| crystal | symmetry | system | theory | remark | (0/-1) charge transition level above the VBM [eV] |
|---|---|---|---|---|---|
| SrSi₆N₈ | #44 | vacant Si site (Va_Si) | ML-r2SCAN with HSE06 band edges | further charges may be stable | 1.39 |
| SbAs₃N₆ | #11 | Ge replacing As (Ge_As) | ML-r2SCAN+rVV10 with HSE06 band edges | further charges may be stable | 0.47 |
| Cs₂BaCeSe₄ | #10 | vacant Se site (Va_Se) | ML-r2SCAN+rVV10 with HSE06 band edges | further charges may be stable | 1.85 |
| Ti₃Pt₄Sb₄ | #121 | vacant Pt site (Va_Pt) | ML-r2SCAN with HSE06 band edges | further charges may be stable | 0.79 |
| BeInAlSiP₄ | #82 | P-on-Si antisite (P_Si) | ML-hybrid DFT (HSE06) | further charges may be stable | 2.04 |
| NbON | #14 | Co replacing Nb (Co_Nb) | ML-r2SCAN with HSE06 band edges | further charges may be stable | 1.04 |
| CaCN₂ | #194 | N self-interstitial (Nᵢ) | ML-hybrid DFT (HSE06) | further charges may be stable | 2.26 |
| CaAlO(CO₃) | #37 | Si replacing Al (Si_Al) | ML-r2SCAN with HSE06 band edges | further charges may be stable | 4.98 |
| Tl2SnBr6 | P4/mnc | S on Br's site | ML-r2SCAN+rVV10 with HSE06 band edges | further charges may be stable | 1.15 |
| BaHg₂Ge₂O₇ | #31 | Ni replacing Hg (Ni_Hg) | ML-hybrid DFT (HSE06) | further charges may be stable | 2.95 |
| Ga₂O₃ | #12 | Fe replacing Ga (Fe_Ga) | ML-r2SCAN with HSE06 band edges | further charges may be stable | 4.02 |
| InAlP₂ | #115 | Mg replacing In (Mg_In) | ML-r2SCAN with HSE06 band edges | further charges may be stable | 0.05 |
| CuP₂Se | #61 | N replacing Se (N_Se) | ML-hybrid DFT (HSE06) | further charges may be stable | 0.46 |
| Zn₄SeS₃ | #160 | P replacing S (P_S) | ML-r2SCAN with HSE06 band edges | further charges may be stable | 0.46 |
| Sr₇Hf(BO₃)₆ | #148 | La replacing Hf (La_Hf) | ML-r2SCAN with HSE06 band edges | further charges may be stable | 1.39 |
| Al₃In₂N₅ | #186 | Ti replacing Al (Ti_Al) | ML-r2SCAN with HSE06 band edges | further charges may be stable | 2.58 |
| TbTaO₄ | #15 | Ti replacing Ta (Ti_Ta) | ML-r2SCAN with HSE06 band edges | further charges may be stable; 4f levels left out | 1.02 |
| SnTe₂ | #43 | vacant Te site (Va_Te) | ML-DD-RSH-CAM | further charges may be stable | 1.27 |
| Ba₄Hf₃O₁₀ | #139 | Nb replacing Hf (Nb_Hf) | ML-r2SCAN with HSE06 band edges | further charges may be stable | 4.47 |
| Cu2GaBS4 | I-4 | Ag on Cu's site | ML-hybrid DFT (HSE06) | further charges may be stable | 2.43 |
| Ba₂Si₅N₈ | #31 | Cs replacing Ba (Cs_Ba) | ML-hybrid DFT (HSE06) | further charges may be stable | 0.67 |
| MgCdSn₂As₄ | #82 | Li replacing Sn (Li_Sn) | ML-hybrid DFT (HSE06) | further charges may be stable | 0.16 |
| BaZrO3 | I4/mcm | Al on Zr's site | ML-DD-RSH-CAM | further charges may be stable | 1.71 |
| KNb₃O₈ | #63 | vanadium replacing Nb | ML-r2SCAN with HSE06 band edges | further charges may be stable | 3.07 |
| AgScSe2 | P-3m1 | As on Se's site | ML-r2SCAN with HSE06 band edges | further charges may be stable | 0.11 |
| keutschite (AgCu₂AsS₄) | - | Mo replacing As (Mo_As) | ML-r2SCAN with HSE06 band edges | further charges may be stable | 1.07 |
| RbKS | #62 | Ge replacing S (Ge_S) | ML-hybrid DFT (HSE06) | further charges may be stable | 2.62 |
| BaMg2Bi2 | P-3m1 | interstitial Bi | ML-r2SCAN+rVV10 with HSE06 band edges | further charges may be stable | 0.85 |
| pabstite (BaSnSi₃O₉) | - | Ca replacing Ba (Ca_Ba) | ML-r2SCAN with HSE06 band edges | further charges may be stable | 5.56 |
| Ca₄As₂O | #139 | As self-interstitial (Asᵢ) | ML-r2SCAN+rVV10 with HSE06 band edges | further charges may be stable | 0.90 |
| Ag₂Al₂Te₃S | #5 | vacant Ag site (Va_Ag) | ML-r2SCAN+rVV10 with HSE06 band edges | further charges may be stable | 0.08 |
| Ga₂S₃ | #169 | Mg replacing Ga (Mg_Ga) | ML-hybrid DFT (HSE06) | further charges may be stable | 0.68 |